These calculated values have been blurred a little, so none is exact.

For the Φ_Bn shift of silicon contacted by amorphous Ti0.50Si0.50 (wide sample 1) with B in place of Si at site 1 of plane 3 (4 neighboring Si atoms), approximate r2SCAN (VASP, relaxed) yields 0.20 eV.
Applied to the In_Si defect coordinated to 1 Ti and 4 Si at site 4 in plane 2 of Si/a-Ti0.50Si0.50 junction sample 19, approximate r2SCAN (VASP, relaxed, spin orbit: False) gives the Φ_Bn shift as 0.20 eV.
In the approximate r2SCAN (VASP, relaxed, k points: 4) description of P for Si in plane 3 (site 1, with 4 Si as neighbours) at a contact of amorphous Co0.50Si0.50 on Si, sample 3, the Φ_Bn shift is about -0.59 eV.
The entry for Al for Ge in plane 3 (site 4, with 1 Ti, 1 Ge and 3 Si as neighbours) at a contact of amorphous Ti0.33(Si,Ge)0.67 on Si0.5Ge0.5, sample 4 records the approximate HSE06 (VASP, unrelaxed) Φ_Bn shift as 0.5 eV.
The approximate r2SCAN (VASP, relaxed) Φ_Bn shift for Sb for Si in plane 2 (site 4, with 1 Ti and 4 Si as neighbours) at a contact of amorphous Ti0.50Si0.50 on Si, sample 15 is -0.28 eV.
Density functional theory with approximate HSE06+SOC puts the Φ_Bn shift for the Sn_Si defect coordinated to 2 Ti and 3 Si at site 3 in plane 2 of Si/a-Ti0.50Si0.50 junction sample 23 at 0.0 eV.
Next is the Sb_Si defect coordinated to 1 Ti and 4 Si at site 4 in plane 2 of Si/a-Ti0.50Si0.50 junction sample 15, where approximate r2SCAN (VASP, relaxed) puts the Φ_Bn shift at about -0.4 eV.
The table lists the approximate HSE06+SOC Φ_Bn shift for interstitial Sb in the amorphous film of an a-Ti0.50(Si,Ge)0.50/Si0.5Ge0.5 contact (site 1, 1 Ti, 4 Ge and 5 Si neighbors, sample 14) as 0.48 eV.
Property: Φ_Bn shift; system: the Sb_Si defect coordinated to 3 Ti and 2 Si at site 4 in plane 2 of Si/a-Ti0.50Si0.50 junction sample 11; approximate HSE06 (Ansatz, unrelaxed, k points: 2, spin: True, spin orbit: False) value: -0.06 eV.
According to approximate r2SCAN (VASP, relaxed), the Φ_Bn shift for the antimony impurity occupying silicon site 1 in plane 1, surrounded by 4 Si, at an amorphous Ni0.50Si0.50 contact on silicon (sample 3) equals about -0.30 eV.
Within approximate HSE06+SOC, the Φ_Bn shift for the antimony impurity occupying silicon site 2 in plane 4, surrounded by 4 Si, at an amorphous Pt0.50Si0.50 contact on silicon (sample 1) comes to about -1.19 eV.
Turning to In for Ge in the film (site 15, with 5 Ti, 2 Ge and 2 Si as neighbours) at a contact of amorphous Ti0.50(Si,Ge)0.50 on Si0.5Ge0.5, wide sample 4, the approximate HSE06+SOC Φ_Bn shift amounts to about -0.10 eV.
For substitutional Ga on the Ge site coordinated by 5 Ti and 1 Ge (site 1) in an amorphous Ti0.50(Si,Ge)0.50 contact layer on Si0.5Ge0.5 (sample 13), the Φ_Bn shift expected from approximate HSE06+SOC is about -0.06 eV.
Within the approximate r2SCAN (VASP, relaxed) approximation, the Φ_Bn shift for the B_Si defect coordinated to 2 Ti and 4 Si at site 1 in plane 2 of Si/a-Ti0.50Si0.50 junction sample 9 takes the value 0.2 eV.
Our approximate r2SCAN (Ansatz, unrelaxed, k points: 3) estimate of the Φ_Bn shift for the P_Si impurity at film site 19 in wide sample 5 of the Si/a-Ti0.50Si0.50 interface (local coordination 7 Ti + 2 Si) is -0.16 eV.
The approximate HSE06+SOC prediction for the Φ_Bn shift of Ga for Si in plane 4 (site 2, with 4 Si as neighbours) at a contact of amorphous Co0.50Si0.50 on Si, sample 2 is about 0.57 eV.
The approximate r2SCAN (VASP, unrelaxed, k points: 2, spin orbit: False) Φ_Bn shift for the indium impurity occupying silicon site 2 in plane 2, surrounded by 4 Si, at an amorphous Ti0.33Si0.67 contact on silicon (sample 4) is about 0.63 eV.
[approximate r2SCAN (VASP, relaxed)] The Φ_Bn shift for Se in a void of the film (site 2, with 2 Ti and 6 Si as neighbours) at a contact of amorphous Ti0.50Si0.50 on Si, sample 1 is about 0.10 eV.
